Estimated by a model fitted to DFT

orthorhombic NiSi(111) on cubic BeSe(110) by estimated r²SCAN+rVV10 (remark: this method failed a lab check: work of separation) → interface separation energy 1.2 J m⁻²
cubic Ni3Ge(111) on orthorhombic Ni3B(010) by estimated r²SCAN+rVV10 → interface separation energy 4.5 J m⁻²
hexagonal AuSn(0001) on cubic BeSe(100) by estimated r²SCAN+rVV10 (remark: this method failed a lab check: work of separation) → interface separation energy 1.1 J m⁻²
P-6m2 TaN(10-10) on P6/mmm AlB2(10-12) by estimated r²SCAN+rVV10 → interface separation energy 3 J m⁻²